ML estimates for materials that may not exist (not simulated directly)

With ML-r²SCAN, we obtain for monoclinic Fe<sub>3</sub>Ni<sub>2</sub>Cu<sub>3</sub> [P2/m] (remark: without LO-TO splitting) a highest-frequency Γ mode without LO–TO splitting of 304 cm⁻¹.